Estimated by a model fitted to DFT

crystal & method & remark & result \\
\hline
FeAs2(101)/PdSe2(001) & ML-predicted r2SCAN+rVV10 & - & separation work 1.52 J m⁻² \\
LaNi2(110)/CuInTe2(110) & ML-predicted r2SCAN+rVV10 & this method failed a lab check: work of separation & separation work 1.91 J m⁻² \\
Nb(110) on top of B-terminated Mo2B(001) & ML-predicted r2SCAN+rVV10 & this method has passed no lab check, and failed one on pairs that react & ideal work of separation (W_sep) 5.15 J m⁻² \\
ScGe(111)/Zr2Ni(211) & ML-predicted r2SCAN+rVV10 & - & separation work 2.91 J m⁻² \\
La(111) on AlN(10−10) (wurtzite structure) & ML-predicted r2SCAN+rVV10 & this method failed its lab check & ideal work of separation (W_sep) 2.37 J m⁻² \\
Cmcm LaRh(010) on Cmc21 SrBi2Ta2O9(100) & ML-predicted r2SCAN+rVV10 & this method failed a lab check: work of separation & separation work 2.22 J m⁻² \\
AuZn(110)/NiF2(110) & ML-predicted r2SCAN+rVV10 & this method failed a lab check: work of separation & separation work 0.71 J m⁻² \\
Sc5Ge3(0001)/TaSi2(0001) & ML-predicted r2SCAN+rVV10 & - & separation work 3.05 J m⁻² \\
P42/mnm Ti2N(210) on Cmcm ScGe2(010) & ML-predicted r2SCAN+rVV10 & - & separation work 3.48 J m⁻² \\
KCl(110)/HgCdO2(100) & ML-predicted r2SCAN+rVV10 & - & separation work 0.62 J m⁻² \\
LuIr2(111)/Al(100) & ML-predicted r2SCAN+rVV10 & - & separation work 4.2 J m⁻² \\
Ta3B2(110)/Pd2Si(0001) & ML-predicted r2SCAN+rVV10 & - & separation work 3.95 J m⁻² \\